Machine-learning estimates, not calculations

* YCu5(11-21) grown on SmRh(111): ML-predicted r2SCAN+rVV10 work of interfacial separation 3.19 J/m²
* Zr5Te4(100) grown on copper(111): ML-predicted r2SCAN+rVV10 work of interfacial separation 1.14 J/m²
* ZrMo2(110) grown on disilicon dinitride oxide (100): ML-predicted r2SCAN+rVV10 (remark: this method failed a lab check: work of separation) work of interfacial separation 3.69 J/m²
* Ti5Si4(001) grown on hexagonal carbon(0001): ML-predicted r2SCAN+rVV10 work of interfacial separation 0.92 J/m²
* silica(001) [P41212] grown on potassium auride oxide (110): ML-predicted r2SCAN+rVV10 work of interfacial separation 1.45 J/m²
* rubidium trisulfide (100) grown on yttrium fluoride (010): ML-predicted r2SCAN+rVV10 work of interfacial separation 0.49 J/m²
* Hf3AlN(010) grown on palladium(110): ML-predicted r2SCAN+rVV10 work of interfacial separation 5.61 J/m²
* dinickel boride (101) grown on ZrRu(100): ML-predicted r2SCAN+rVV10 work of interfacial separation 4.84 J/m²
* lead(111) in contact with dimolybdenum carbide (111): ML-predicted r2SCAN+rVV10 (remark: this method has passed no lab check, and failed one on pairs that react) work of separation (WoS) 2.1 J/m²
* platinum(110) grown on TiRe(111): ML-predicted r2SCAN+rVV10 work of interfacial separation 6.31 J/m²
* praseodymium hexaboride (111) grown on Pt2B(0001): ML-predicted r2SCAN+rVV10 work of interfacial separation 2.92 J/m²
* magnesium orthosilicate (100) grown on cobalt(II,III) oxide (111): ML-predicted r2SCAN+rVV10 work of interfacial separation 1.87 J/m²
* iridium(110) grown on arsenic(0001): ML-predicted r2SCAN+rVV10 work of interfacial separation 2.32 J/m²
* SrZn2As2(0001) grown on hexagonal molybdenum ditelluride (0001): ML-predicted r2SCAN+rVV10 work of interfacial separation 0.44 J/m²
* tetragonal barium titanate (210) grown on CaMg2Sb2(0001): ML-predicted r2SCAN+rVV10 work of interfacial separation 1.27 J/m²
* Pm-3m ZrRh3(100) on P63/mmc Hf(0001): ML-predicted r2SCAN+rVV10 work of interfacial separation 6.15 J/m²
* Fm-3m SrF2(111) on F-43m BeSe(111)A: ML-predicted r2SCAN+rVV10 work of interfacial separation 0.86 J/m²
* PtTe(0001) grown on dititanium nitride (110): ML-predicted r2SCAN+rVV10 work of interfacial separation 2.64 J/m²
* titanium disilicide (001) [Fddd] grown on VNi3(112): ML-predicted r2SCAN+rVV10 work of interfacial separation 4.98 J/m²
* molybdenum disilicide (101) grown on FeAl6(001): ML-predicted r2SCAN+rVV10 work of interfacial separation 2.98 J/m²
* ruthenium monosilicide (110) grown on SiGe(110): ML-predicted r2SCAN+rVV10 work of interfacial separation 2.94 J/m²
* zirconium trisulfide (001) grown on chromium disilicide (10-10): ML-predicted r2SCAN+rVV10 work of interfacial separation 1.79 J/m²
* ruthenium aluminide (100) grown on Sr3Ti2O7(001): ML-predicted r2SCAN+rVV10 (remark: this method failed a lab check: work of separation) work of interfacial separation 1.57 J/m²
* nickel monoaluminide (110) in contact with palladium silicide (10−11): ML-predicted r2SCAN+rVV10 (remark: this method has passed no lab check, and failed one on pairs that react) work of separation (WoS) 2.95 J/m²
* palladium diarsenide (100) grown on hexagonal cobalt(10-10): ML-predicted r2SCAN+rVV10 work of interfacial separation 2.46 J/m²
* niobium tetratelluride (100) grown on aluminum(110): ML-predicted r2SCAN+rVV10 work of interfacial separation 0.76 J/m²
* Fm-3m Pb(111) on Pm-3m BaZrO3(110): ML-predicted r2SCAN+rVV10 (remark: this method failed a lab check: work of separation) work of interfacial separation 0.55 J/m²
* Pm-3n Nb3Au(110) on P-6m2 TaN(11-20): ML-predicted r2SCAN+rVV10 work of interfacial separation 4.32 J/m²
* platinum diselenide (0001) grown on Ti2GaC(0001): ML-predicted r2SCAN+rVV10 work of interfacial separation 2.84 J/m²
* Fm-3m Al(100) on R-3 CaSnF6(11-20): ML-predicted r2SCAN+rVV10 (remark: this method failed a lab check: work of separation) work of interfacial separation 1.61 J/m²
* iridium(111) grown on sodium yttrium sulfide (0001): ML-predicted r2SCAN+rVV10 (remark: this method failed a lab check: work of separation) work of interfacial separation 0.63 J/m²
* α-W(111) grown on nickel chloride (0001): ML-predicted r2SCAN+rVV10 (remark: this method failed a lab check: work of separation) work of interfacial separation 0.54 J/m²